Surrogate-model predictions (not simulated directly):

Q: What does ML-r2SCAN+rVV10 give for Mg3TeSe2 in C2/c?
A: The maximum phonon frequency is 309 1/cm.